Rough figures, taken from calculations and perturbed at random.

The short answer is that the approximate HSE binding energy (positive if they attract) (between neutral defects) for a carbon-on-silicon antisite defect adjacent to a carbon-on-silicon antisite defect (CSi–CSi) in 4H-carborundum is -0.4 eV.
Q: What is the approximate HSE binding energy (positive if they attract) (between neutral defects) for carbon substituting for phosphorus adjacent to tin substituting for indium (CP–SnIn) in cubic indium monophosphide (F-43m)? A: 1.92 eV.
Approximate HSE binding energy (positive if they attract) (between neutral defects) for Li on Ga's site next to Sn on Ga's site in beta-Ga2O3 (C2/m): 3.6 eV.
The approximate HSE data give the binding energy (positive if they attract) (between neutral defects) for As on Si's site next to B on Si's site in 4H-SiC (P63mc) as about 3.36 eV.
With the approximate HSE functional, the binding energy (positive if they attract) (between neutral defects) for aluminum substituting for hafnium adjacent to niobium substituting for hafnium (AlHf–NbHf) in monoclinic hafnium(IV) oxide (P2<sub>1</sub>/c) works out to 3.29 eV.
Estimated binding energy (positive if they attract) (between neutral defects) for a vacancy of Ga next to interstitial H in zinc-blende GaAs (F-43m) (remark: v_Ga–H_i can rearrange into a lower defect; v_Ga can rearrange into a lower defect) (approximate HSE): 2.52 eV.
[approximate HSE] The binding energy (positive if they attract) (between neutral defects) for a substitutional germanium atom adjacent to an iron interstitial defect (Ge<sub>Si</sub>–Fe<sub>i</sub>) in c-elemental silicon is about 0.08 eV.
In the approximate HSE description of a silicon-on-carbon antisite defect adjacent to a fluorine interstitial defect (Si<sub>C</sub>–F<sub>i</sub>) in 4H-carborundum, the binding energy (positive if they attract) (between neutral defects) is about 1.1 eV.
The approximate HSE result for the binding energy (positive if they attract) (between neutral defects) of carbon substituting for gallium adjacent to oxygen substituting for nitrogen (CGa–ON) in wurtzite gallium mononitride is 1.33 eV.
